Neural-network predictions (not simulated directly).

[ML-r²SCAN+rVV10] Cu(001) on MoC(10−11) (tungsten carbide structure) (remark: this method failed a lab check): interfacial cleavage energy = 3.28 J m-2
[ML-r²SCAN+rVV10] CoSi2(111)–Ir(001) interface (remark: this method failed a lab check): interfacial cleavage energy = 5.00 J m-2
[ML-r²SCAN+rVV10] CaO(001)–Be(0001) interface (remark: this method failed a lab check): interfacial cleavage energy = 0.76 J m-2
[ML-r²SCAN+rVV10] NiAl(110) on SiO2(110) (rutile structure) (remark: this method failed a lab check): interfacial cleavage energy = 0.91 J m-2
[ML-r²SCAN+rVV10] Pt3Sn(111) on Ta3N5(110) (pseudobrookite structure) (remark: this method failed a lab check): interfacial cleavage energy = 1.56 J m-2
[ML-r²SCAN+rVV10] polar orthorhombic hafnia-structured HfO2(100)–Zn(0001) interface (remark: this method failed a lab check): interfacial cleavage energy = 0.53 J m-2
[ML-r²SCAN+rVV10] Rh(001) on NiSi(111) (MnP structure) (remark: this method failed a lab check): interfacial cleavage energy = 4.79 J m-2
[ML-r²SCAN+rVV10] Nb-ended Nb2AlC(0001)–Hf(0001) interface (remark: this method failed a lab check): interfacial cleavage energy = 4.47 J m-2